Machine-learning estimates, not calculations

P-6m2 WN(0001) on P6/mmm YB2(10-11) | ML-r2SCAN+rVV10 | work of separation 5.3 J/m²
P4/mmm Sr2Nb5O9(001) on Fd-3m LuRh2(100) | ML-r2SCAN+rVV10 | work of separation 2.2 J/m²
YB2(10-10) (P6/mmm) grown on Si2N2O(010) (Cmc2_1) | ML-r2SCAN+rVV10 (remark: this method failed a lab check: work of separation) | work of separation 2.9 J/m²
PdCoO2(0001) (R-3m) grown on GaSb(111)B (F-43m) | ML-r2SCAN+rVV10 (remark: this method failed a lab check: work of separation) | work of separation 3.5 J/m²
InTe(100) (Fm-3m) grown on ScPt3(100) (Pm-3m) | ML-r2SCAN+rVV10 | work of separation 2.1 J/m²
Cmc21 Al4CO4(110) on P63/mmc Na3As(10-10) | ML-r2SCAN+rVV10 | work of separation 1.5 J/m²
TaSe3(001) (P2_1/m) grown on ScAl3(110) (Pm-3m) | ML-r2SCAN+rVV10 | work of separation 1.5 J/m²
CuAu(110) (P4/mmm) grown on TiGe2(010) (Fddd) | ML-r2SCAN+rVV10 | work of separation 2.4 J/m²
Cmcm CaPtO3(110) on Cmc21 BaMgF4(010) | ML-r2SCAN+rVV10 | work of separation 0.9 J/m²
film of W(110) on rutile-structured MgF2(101) | ML-r2SCAN+rVV10 (remark: this method failed a lab check: a work of adhesion's change between two substrates) | work of separation 0.8 J/m²
Fm-3m YH2(111) on R-3m HgIn(01-12) | ML-r2SCAN+rVV10 | work of separation 1.3 J/m²
CuAu(101) on CaO(001) (rock salt structure) | ML-r2SCAN+rVV10 (remark: this method failed a lab check: a work of adhesion's change between two substrates) | work of separation 0.9 J/m²
CrB(010) (Cmcm) grown on Nb2B3(010) (Cmcm) | ML-r2SCAN+rVV10 | work of separation 4.6 J/m²
Cu3Al(001) (Pmmn) grown on Ru4Si3(001) (Pnma) | ML-r2SCAN+rVV10 | work of separation 4.1 J/m²
CdTe(110) (F-43m) grown on BP(111)B (F-43m) | ML-r2SCAN+rVV10 | work of separation 0.8 J/m²
TiRe(100) (Pm-3m) grown on LaGa2(0001) (P6/mmm) | ML-r2SCAN+rVV10 | work of separation 4 J/m²
SrSi6N8(100) (Imm2) grown on MgWO4(010) (P2/c) | ML-r2SCAN+rVV10 | work of separation 1.9 J/m²
MgAg(110) (Pm-3m) grown on BiCuS2(001) (Pnma) | ML-r2SCAN+rVV10 (remark: this method failed a lab check: work of separation) | work of separation 1.2 J/m²
Nb3Pt(110) (Pm-3n) grown on Ta2N(10-10) (P-31m) | ML-r2SCAN+rVV10 | work of separation 4.7 J/m²
CoGa(111) (Pm-3m) grown on ScSb(100) (Fm-3m) | ML-r2SCAN+rVV10 | work of separation 2.4 J/m²
P42/mnm IrO2(110) on I4/mmm WSi2(001) | ML-r2SCAN+rVV10 | work of separation 4.2 J/m²
TaIrTe4(001) (Pmn2_1) grown on WS2(0001) (P6_3/mmc) | ML-r2SCAN+rVV10 (remark: this method failed a lab check: work of separation) | work of separation 0.3 J/m²
BaTiF6(01-12) (R-3m) grown on K2Se3(010) (Cmc2_1) | ML-r2SCAN+rVV10 | work of separation 0.5 J/m²
CdAs2(100) (I4_122) grown on Ge(111) (Fd-3m) | ML-r2SCAN+rVV10 | work of separation 1.2 J/m²